Estimated by a model fitted to DFT

Crystal & Functional & Interfacial work of separation [J/m2] \\
\hline
β-Co(100) on face-centered cubic Th(111) & ML-predicted r2SCAN+rVV10 & 4.07 \\